## rubidium potassium sulfide RbKS (No. 62), K–Rb antisite pair, charge: 0
ML-r²SCAN+rVV10 results
site-exchange energy for two neighboring atoms: 0.2 eV

## amorphous Ge25As17Se58
ML-r²SCAN with HSE06's shift results
remark: a learned potential made the glass; this method failed a lab check
predicted E_g (Tauc): 1.5 eV

## TbBr3 (Fm-3m)
ML-r2SCAN results
bulk modulus: 17 GPa

## SnMnIn2I6 (R3)
ML-r²SCAN+U+rVV10 results
conduction-band effective mass: 0.9 m0

## Ge/Si1−xGex (x = 0.625) heterojunction on Si0.875Ge0.125(001)
ML-HSE06+SOC results
remark: this method failed a lab check
valence band offset (Ge relative to Si0.375Ge0.625): 0.4 eV

## scandium gallium palladium oxide Sc3Ga5Pd6O12 (No. 166)
ML-r2SCAN results
bare plasma frequency ω_pl: 2.6 eV

## C2/c BiO2(11-1) on Pnma Ca2GeO4(101), fit 2
ML-r²SCAN+rVV10 with HSE06 band edges results
valence band offset (BiO2 relative to Ca2GeO4): 0.0 eV

## trimagnesium diantimonide (No. 12), (0 0 1) surface
ML-r2SCAN results
E_vac − E_VBM: 4.3 eV

## Al0.8La0.2O1.09N0.27/Si
ML-r²SCAN with hybrid band edges results
remark: a learned potential made the glass; this method failed a lab check
ΔE_c (Al0.8La0.2O1.09N0.27 relative to Si): 1.5 eV

## cesium silver niobium hydride CsAg2NbH8 (No. 2)
ML-r²SCAN+rVV10 results
effective mass (holes): 1.1 m0

## non-crystalline Ga0.5Si0.5O1.75
ML-HSE06 results
remark: a learned potential made the glass
predicted E_g including tail states: 4.9 eV

## Bi/CdS (0001) stack
ML-r²SCAN with HSE06 band edges results
remark: this method failed a lab check
φ_Bn: 0.3 eV

## AuPb2 on ZnO(0001)
ML-r²SCAN with HSE06 band edges results
remark: this method failed a lab check
φ_Bn: -0.4 eV

## Hf3Zn3Ni9S17 (P-3m1), (0001) surface
ML-r2SCAN results
E_surf: 0.5 J m⁻²

## C2MnO6Pb (No. 148), (10-14) surface
ML-r²SCAN+U results
E_surf: 0.4 J m⁻²

## platinous sulfide (No. 131), Cl replacing S (Cl_S)
ML-r²SCAN with HSE06 band edges results
remark: further charges may be stable
E(+/0) - E_VBM: 1.6 eV